According to ML-r2SCAN+rVV10, the Pd(111)/litharge-structured SnO(001) interface (remark: this method failed a lab check) has an ideal work of separation of 2.27 J/m².
According to ML-r2SCAN+rVV10, the Cd(0001)/B-terminated aluminium diboride-structured HfB2(0001) interface (remark: this method failed a lab check) has an ideal work of separation of 2.19 J/m².
At the ML-r2SCAN+rVV10 level, CuZn(110) on YB-ended YB2(11−21) (aluminium diboride structure) (remark: this method failed a lab check) shows an ideal work of separation of 2.66 J/m².
At the ML-r2SCAN+rVV10 level, the NiAl(110)/B-type pentoxide-structured Nb2O5(111) interface (remark: this method failed a lab check) shows an ideal work of separation of 0.98 J/m².
According to ML-r2SCAN+rVV10, the Re(0001)/CoO-terminated delafossite-structured PtCoO2(01−11) interface (remark: this method failed a lab check) has an ideal work of separation of 3.26 J/m².
According to ML-r2SCAN+rVV10, the Cu3Au(111)/Ga2O3(01−12) (corundum type) interface (remark: this method failed a lab check) has an ideal work of separation of 1.34 J/m².
At the ML-r2SCAN+rVV10 level, the Mo(110)/cubic perovskite-structured KTaO3(110) interface (remark: this method failed a lab check) shows an ideal work of separation of 1.71 J/m².
According to ML-r2SCAN+rVV10, the Cr(110)/FeSi-structured RhSi(001) interface (remark: this method failed a lab check) has an ideal work of separation of 3.82 J/m².
At the ML-r2SCAN+rVV10 level, Ir(111) on Mo2C(101) (ζ-Fe2N structure) (remark: this method failed a lab check) shows an ideal work of separation of 4.45 J/m².
According to ML-r2SCAN+rVV10, the Pb(111)/N-terminated δ-MoN-structured MoN(11−20) interface (remark: this method failed a lab check) has an ideal work of separation of 0.64 J/m².
According to ML-r2SCAN+rVV10, the Sr(111)/Sn-terminated 211 MAX-structured Ti2SnC(0001) interface (remark: this method failed a lab check) has an ideal work of separation of 1.97 J/m².
According to ML-r2SCAN+rVV10, the Cu(111)/O-terminated delafossite-structured PdCoO2(0001) interface (remark: this method failed a lab check) has an ideal work of separation of 2.89 J/m².
According to ML-r2SCAN+rVV10, TiAl(101) on Sc-ended ScB2(11−21) (aluminium diboride structure) (remark: this method failed a lab check) has an ideal work of separation of 2.44 J/m².
According to ML-r2SCAN+rVV10, the Co(0001)/B-terminated aluminium diboride-structured ScB2(11−21) interface (remark: this method failed a lab check) has an ideal work of separation of 4.46 J/m².
At the ML-r2SCAN+rVV10 level, In(101) on MgF2(101) (rutile structure) (remark: this method failed a lab check) shows an ideal work of separation of 0.32 J/m².
At the ML-r2SCAN+rVV10 level, the Ni(111)/Fe2P-structured Pd2Si(0001) interface (remark: this method failed a lab check) shows an ideal work of separation of 3.36 J/m².
At the ML-r2SCAN+rVV10 level, Au(001) on Al-ended Ta2AlC(0001) (211 MAX structure) (remark: this method failed a lab check) shows an ideal work of separation of 3.49 J/m².
At the ML-r2SCAN+rVV10 level, Cu(001) on Sr-ended SrZrO3(010) (orthorhombic perovskite structure) (remark: this method failed a lab check) shows an ideal work of separation of 0.99 J/m².
According to ML-r2SCAN+rVV10, the Nb(110)/pseudobrookite-structured Ta3N5(011) interface (remark: this method failed a lab check) has an ideal work of separation of 2.89 J/m².
At the ML-r2SCAN+rVV10 level, the Cu3Au(111)/β-YF3-structured YF3(001) interface (remark: this method failed a lab check) shows an ideal work of separation of 0.59 J/m².
According to ML-r2SCAN+rVV10, the Ag(001)/Al-terminated γ-LiAlO2-structured LiAlO2(101) interface (remark: this method failed a lab check) has an ideal work of separation of 0.97 J/m².
According to ML-r2SCAN+rVV10, the Co(0001)/Pd-terminated delafossite-structured PdCoO2(0001) interface (remark: this method failed a lab check) has an ideal work of separation of 4.84 J/m².
According to ML-r2SCAN+rVV10, the Pd(001)/Li-terminated γ-LiAlO2-structured LiAlO2(101) interface (remark: this method failed a lab check) has an ideal work of separation of 0.86 J/m².
At the ML-r2SCAN+rVV10 level, Mo(110) on NaTaO3(001) (orthorhombic perovskite structure) (remark: this method failed a lab check) shows an ideal work of separation of 1.87 J/m².
At the ML-r2SCAN+rVV10 level, the Ga(010)/rhombohedral trifluoride-structured AlF3(10−10) interface (remark: this method failed a lab check) shows an ideal work of separation of 0.20 J/m².
According to ML-r2SCAN+rVV10, Ni(111) on Ta2C(0001) (anti-CdI2 structure) (remark: this method failed a lab check) has an ideal work of separation of 5.60 J/m².
At the ML-r2SCAN+rVV10 level, the Pt3Sn(111)/monazite-structured LaPO4(001) interface (remark: this method failed a lab check) shows an ideal work of separation of 0.74 J/m².
According to ML-r2SCAN+rVV10, Cu(001) on ZrO2(001) (tetragonal zirconia structure) (remark: this method failed a lab check) has an ideal work of separation of 1.04 J/m².
According to ML-r2SCAN+rVV10, the Tl(0001)/rock salt-structured CaO(110) interface (remark: this method failed a lab check) has an ideal work of separation of 0.91 J/m².
At the ML-r2SCAN+rVV10 level, the Al(001)/anti-rutile-structured Ti2N(110) interface (remark: this method failed a lab check) shows an ideal work of separation of 3.04 J/m².
According to ML-r2SCAN+rVV10, the Re(0001)/SiO2(0001) (quartz type) interface (remark: this method failed a lab check) has an ideal work of separation of 0.33 J/m².
According to ML-r2SCAN+rVV10, the Rh(111)/ruthenium diboride-structured RuB2(110) interface (remark: this method failed a lab check) has an ideal work of separation of 4.66 J/m².